Estimates from a network trained on simulations for known or invented materials (not first-principles results)

Crystal, Space group, System, Theory, Remark, Result
C10H12I10O8(121) surface, P-1, from the bulk band edges, ML-r2SCAN+rVV10, -, valence band maximum below the vacuum level 5.7 eV
RbSc13Ti6S32, P2/m, (110) surface, ML-r2SCAN, -, surface energy per unit area 0.4 J m-2
Sr2PdHfS6, P21/c, temperature: 300 K, ML-r2SCAN, -, lattice thermal conductivity without isotope scattering 2.2 W m-1 K-1
Pb2Sn3O8, C2/m, -, ML-r2SCAN, -, bulk modulus 77 GPa
HfTeI, P42/mmc, -, ML-r2SCAN+rVV10, -, formation energy -0.9 eV per atom
CuAu(101)/MoO3(100) (molybdite structure) interface, -, -, ML-r2SCAN+rVV10 with HSE06 band edges, -, electron injection barrier 0.4 eV
PbAt2, R-3m, -, ML-r2SCAN+rVV10, -, average electron effective mass 0.23 m₀
Li3ErI6, C2, -, ML-r2SCAN+rVV10, -, low-frequency dielectric constant 10
CaTa3S6, P6322, -, ML-HSE06, -, predicted E_g 0.0 eV
"PbHf0.5Ge0.5O3–Ba0.5Sr0.5TiO3 heterointerface, pseudomorphic on SrTiO3(001)", -, -, an ML model of a dielectric-dependent hybrid + spin-orbit coupling, this method failed a lab check, conduction-band offset (Ba0.5Sr0.5TiO3 minus PbHf0.5Ge0.5O3) -0.4 eV
Sc3Al/amorphous HfSiO4 stack, -, -, ML-r2SCAN, a learned potential made the glass; this method failed a lab check, effective work function 3.7 eV
W6Ni6C, Fd-3m, -, ML-r2SCAN, -, plasma frequency ω_p 2.2 eV
amorphous Ge10As33Se57 (at.%), -, -, ML-r2SCAN, a learned potential made the glass, static relative permittivity 10
BaCu6Ge2, P4/mmm, -, ML-r2SCAN, -, formation energy -0.1 eV per atom
Na3Al2CrO6, C2/m, -, ML-r2SCAN+U, -, formation energy -2.7 eV per atom
SrSn0.25Ti0.75O3/NaSbO3 on LaScO3(001), -, -, an ML model of a dielectric-dependent hybrid + spin-orbit coupling, this method failed a lab check, valence-band offset (SrSn0.25Ti0.75O3 minus NaSbO3) 0.5 eV
Pd with Si in solid solution (700 K), -, -, ML-r2SCAN, -, segregation free energy at grain boundaries (ΔF_seg) -0.9 eV
"NiFe2O4(100) (Imma) [spinel (110)] on top of InSe(0001) (P63/mmc), lattice match 2", -, -, ML-r2SCAN+rVV10, this method failed a lab check, W_sep 0.3 J m-2
Sr6N2Te3, I4/mmm, -, ML-r2SCAN+rVV10, -, average electron effective mass 0.5 m₀
Al9O3N7, R3m, "(11-23) surface, from the bulk band edges", ML-r2SCAN, -, valence band maximum below the vacuum level 5.4 eV
1L-α-In2Se3 (tetrahedral In down) supported on NbN(100), -, -, ML-r2SCAN+rVV10, -, unrelaxed work of separation W_sep 1.5 J m-2
AgZnInSe3, Cc, "iron-for-zinc substitution, at the defect's most favorable μ limit", ML-r2SCAN+rVV10 with HSE06 band edges, further charges may be stable, formation energy with the Fermi level at midgap 0.2 eV
ZnZr2N3(11-23) surface, R3m, -, ML-r2SCAN, -, electron work function 3.0 eV
"InAlSb (87.5% In)–HgMgTe (56.25% Hg) heterointerface, pseudomorphic on Zn0.5Cd0.5Se(001)", -, -, ML-HSE06 + spin-orbit coupling, this method failed a lab check, valence-band offset (In0.875Al0.125Sb minus Hg0.5625Mg0.4375Te) 0.7 eV
Ca3SnO(110) (Pm-3m) on top of CdTe(110) (F-43m), -, -, ML-r2SCAN+rVV10, this method failed a lab check, W_sep 1.1 J m-2
amorphous (SiO2)0.42(ZrO2)0.39(WO3)0.11(TiO2)0.08, -, -, ML-r2SCAN+rVV10, a learned potential made the glass, energy of formation from the elements -3.1 eV per atom
SrMg2F6(110) surface, P42/mnm, -, ML-r2SCAN, -, valence band maximum below the vacuum level 8.5 eV
Tl2Sn4O9, P-1, -, ML-r2SCAN+rVV10, -, formation energy -1.7 eV per atom
Ni7Se4, P21212, -, ML-r2SCAN, -, formation energy -0.2 eV per atom
Y5CoSe4, I4/m, -, ML-r2SCAN, -, formation energy -1.6 eV per atom
amorphous (La2O3)0.449(ZrO2)0.551, -, -, ML-r2SCAN+rVV10, a learned potential made the glass, dens. 6.0 g/cm^3
Na2MgMnF6, Pna21, -, ML-r2SCAN+U, -, predicted E_g 4.1 eV